Machine-learning estimates for real and hypothetical materials (not simulated directly):

Within ML-HSE06, SrNiCo3O8 (R-3m) is found to have an electronic permittivity of 6.14.
Within ML-r2SCAN, CdCu2GeS4 (Pmn21) is found to have an electronic permittivity of 7.79.
Within ML-HSE06, AsB6Si2 (Ccce) is found to have an electronic permittivity of 8.3.
Within ML-r2SCAN+U and HSE06, Co2MgO8V2 (I41/acd) is found to have an electronic permittivity of 4.33.
Within ML-r2SCAN, CGaGeO6 (P-1) is found to have an electronic permittivity by r2SCAN of 3.02.
Se3SnZr (Pnma) was studied in ML-r2SCAN, where its electronic permittivity by r2SCAN equals 10.1.
Fe2Mo3NaO12 (P-1) was studied in ML-HSE06, on the structure from r2SCAN+U, where its electronic permittivity equals 3.77.
Within ML-r2SCAN, Al3Ga2H3Se8 (Cmc21) is found to have an electronic permittivity by r2SCAN of 5.18.